Estimates from a network trained on simulations for known or invented materials (not first-principles results)

Within ML-r2SCAN shifted to the HSE06 gap, Ba4GeTi2O10 (space group #194) is found to have an Abbe value of 31.7.
La18Ge4B6Ir3Ru3N8 (space group #115) was studied in ML-r²SCAN, where its hyperbolic bandwidth equals 0.000 eV.
V3Ca6Ge2Te4N7 (space group #9) was studied in ML-r²SCAN, where its ferromagnetic stabilization energy relative to the lowest competing magnetic order equals -8 meV per magnetic atom.
Ra3SiPIF6 (space group #1) was studied in ML-r2SCAN+rVV10 shifted to the HSE06 gap, where its static index of refraction (electronic only) equals 1.86.
AgRuF6 (silver ruthenium fluoride) (space group #148) was studied in ML-r²SCAN, where its bulk modulus divided by modulus of rigidity equals 2.44.
Within ML-r²SCAN, Ga5As2SbS3 (space group #25) is found to have an ionic dielectric constant of 3.13.
Within ML-HSE06, Si_As in Ti2Ir2BiAs (titanium iridium bismuth arsenide) (space group #6) (remark: further charges may be stable) is found to have a (1+/0) thermodynamic transition level below the conduction band edge of 1.25 eV.
AlMg3Te6N (space group #160) was studied in ML-r²SCAN, where its E_coh equals 3.06 eV atom⁻¹.